Properties predicted by machine learning

ML-r2SCAN+rVV10 gives Cs3Y7Th2Bi3S9 (C2/m) a V/N of 30 A^3/atom. ML-r2SCAN meta-GGA predicts that rhombohedral RbBe2(BO3)F2 (R32, No. 155) has a maximum e33 over all directions of 0.0 C/m². ML-r2SCAN meta-GGA gives tetragonal Nb2ReCu (P4/mmm, No. 123) a Debye temperature θD of 348 K. ML-r2SCAN meta-GGA predicts that a V_Al× center in tetragonal Zn9Ir2Al (P4/mmm, No. 123) (μ_Al at the Al-rich limit) has an E_f (unrelaxed) of 0.9 eV. ML-r2SCAN meta-GGA predicts that orthorhombic Ca8Mg12Ga4CuAu3 (Cmmm, No. 65) has a 650 nm reflectance of 69 %. ML-r2SCAN shifted to the HSE06 gap with spin–orbit coupling predicts that monoclinic Pt2AuS4 (P2/m, No. 10) has a direct absorption coefficient at 589 nm of 31 per μm. ML-r2SCAN meta-GGA predicts that tetragonal BiCdSiS4 (P4/nnc, No. 126) has a phonon contribution to the Helmholtz free energy (T = 50 K) of 39 meV per atom. ML-r2SCAN meta-GGA predicts that rhombohedral Sc3Se2 (R-3m, No. 166) has a shear-wave speed cs of 3.1 km s⁻¹. ML-DD-RSH-CAM gives a V_P center in orthorhombic ScAlAsP (Pna2_1, No. 33) (remark: further charges may be stable) a donor ionization energy (0/+1) of 0.5 eV. ML-r2SCAN meta-GGA predicts that a V_Fe× center in tetragonal Fe3Al2Si2 (I4/mmm, No. 139) (μ_Fe at the Fe-rich limit) has a ΔM_tot of 0.0 Bohr magnetons. ML-r2SCAN shifted to the HSE06 gap predicts that rhombohedral Ba2SmSbO6 (R-3, No. 148) has an Abbe value of 45. ML-r2SCAN meta-GGA gives Sb3AuZr4 (Pmmn) a ħω_p (max) of 3.5 eV.